Estimates for ideal, clean interfaces

VRh₃ (100) on Ni₃Si (100); estimated r²SCAN+rVV10; ideal work of separation: 5.19 J/m^2
LaSF (001) on InGaN₂ (100) [wurtzite (11-20)]; estimated r²SCAN+rVV10; ideal work of separation: 1.91 J/m^2
TiRu (110) on FePt (001); estimated r²SCAN+rVV10; ideal work of separation: 4.81 J/m^2
YMg (100) on ZrS (001); estimated r²SCAN+rVV10; ideal work of separation: 1.54 J/m^2
TiC (100) on Cu₂CdSiTe₄ (001); estimated r²SCAN+rVV10 (remark: this method failed a lab check: work of separation); ideal work of separation: 1.04 J/m^2
V₃Sb (110) on cubic CdS (110); estimated r²SCAN+rVV10 (remark: this method failed a lab check: work of separation); ideal work of separation: 2.84 J/m^2
NbSb₂ (101̄) on TaTe₂ (201̄); estimated r²SCAN+rVV10; ideal work of separation: 0.47 J/m^2
KBr (100) on GaF₃ (101̄4); estimated r²SCAN+rVV10; ideal work of separation: 0.37 J/m^2
Pm-3m NdCd(100) on P6/mmm LaCu2(10-11); estimated r²SCAN+rVV10; ideal work of separation: 2.02 J/m^2
TaSb₂ (201̄) on Ti (101̄0); estimated r²SCAN+rVV10; ideal work of separation: 3.27 J/m^2
Pm-3m ZrRu(111) on Pm-3m PdCu3(111); estimated r²SCAN+rVV10; ideal work of separation: 3.76 J/m^2
ScB₂ (0001) on Nb (110); estimated r²SCAN+rVV10; ideal work of separation: 7.36 J/m^2
I4/mmm In(001) on P6222 TaGe2(10-10); estimated r²SCAN+rVV10; ideal work of separation: 1.85 J/m^2
Ba (110) on Si-ended 312 MAX-structured Ti₃SiC₂ (0001); estimated r²SCAN+rVV10 (remark: this method has passed no lab check, and failed one on pairs that react); ideal work of separation: 2.35 J/m^2
NiAl (110) on Li₃As (101̄0); estimated r²SCAN+rVV10 (remark: this method failed a lab check: work of separation); ideal work of separation: 0.95 J/m^2
Pm-3n V3Sn(100) on Pnma PdGe(101); estimated r²SCAN+rVV10; ideal work of separation: 3.07 J/m^2
Cu (110) on TiSi (001); estimated r²SCAN+rVV10; ideal work of separation: 2.89 J/m^2
NiB (110) on SrS (100); estimated r²SCAN+rVV10 (remark: this method failed a lab check: work of separation); ideal work of separation: 1.09 J/m^2
Cu₃Au (111) on CoGa₃ (111); estimated r²SCAN+rVV10; ideal work of separation: 2.28 J/m^2
VB (010) on IrO₂ (100); estimated r²SCAN+rVV10; ideal work of separation: 5.35 J/m^2
Ir₃Si₄ (100) on RbDyO₂ (101̄4); estimated r²SCAN+rVV10 (remark: this method failed a lab check: work of separation); ideal work of separation: 1.27 J/m^2
Pm-3m ZrRu(110) on F-43m CdS(110); estimated r²SCAN+rVV10 (remark: this method failed a lab check: work of separation); ideal work of separation: 2.33 J/m^2
Re (101̄0) on Ta₅B₆ (111); estimated r²SCAN+rVV10; ideal work of separation: 4.91 J/m^2
NiGe (101) on Zn₃Mo₂O₉ (001); estimated r²SCAN+rVV10 (remark: this method failed a lab check: work of separation); ideal work of separation: 1.16 J/m^2
Os (0001) on MnP-structured NiGe (210); estimated r²SCAN+rVV10 (remark: this method has passed no lab check, and failed one on pairs that react); ideal work of separation: 3.37 J/m^2
TaN (112̄0) (P6̄2m) on HfH₂ (101); estimated r²SCAN+rVV10; ideal work of separation: 3.11 J/m^2
MnAl (001) on YSi (001); estimated r²SCAN+rVV10; ideal work of separation: 2.64 J/m^2
Ti₃O (101̄1) on BiGaO₃ (001); estimated r²SCAN+rVV10 (remark: this method failed a lab check: work of separation); ideal work of separation: 3.06 J/m^2
PdCoO₂ (0001) on CuS₂ (100); estimated r²SCAN+rVV10; ideal work of separation: 3.15 J/m^2
Fm-3m Al(100) on Pnma PrScO3(001); estimated r²SCAN+rVV10 (remark: this method failed a lab check: work of separation); ideal work of separation: 1.48 J/m^2
HoTe (100) on hexagonal NbN (101̄0); estimated r²SCAN+rVV10; ideal work of separation: 1.66 J/m^2
P63/mmc Tc(10-10) on Pm-3m NiAl(110); estimated r²SCAN+rVV10; ideal work of separation: 3.88 J/m^2